# Output of a DFT surrogate for real and hypothetical materials (not simulated directly)

ML-r2SCAN meta-GGA run on tetragonal Ir2LaLu (space group No. 123) finished: modulus of rigidity = 37.5 GPa
ML-r2SCAN meta-GGA run on cubic GaY4Te3 (space group No. 221) finished: enthalpy of formation = -1.40 eV/atom
ML-r2SCAN with HSE06's shift run on a-Al0.82Lu0.18O1.5 (remark: a learned potential made the glass; this method failed a lab check) finished: predicted Tauc bandgap Eg = 5.65 eV
ML-r2SCAN+rVV10 with HSE06 band edges run on CuAlO2(01−12)–TiAl(101) interface finished: Schottky barrier height for electrons = 1.68 eV